Task: estimate the ML-r2SCAN result for a pair of Ir_Si and Si_Ir antisite defects in tetragonal MgIr2Si2 [I4/mmm] (charge: 0).
Answer: E_f (close antisite pair) 3.29 eV

Q: What does ML-HSE06 + SOC give for the In0.8125Al0.1875P0.8125Sb0.1875–In0.9375Ga0.0625As0.9375Sb0.0625 heterointerface, strained to GaSb (001) (remark: this method failed a lab check)?
A: The conduction band lineup (In0.9375Ga0.0625As0.9375Sb0.0625 measured from In0.8125Al0.1875P0.8125Sb0.1875) is -0.62 eV.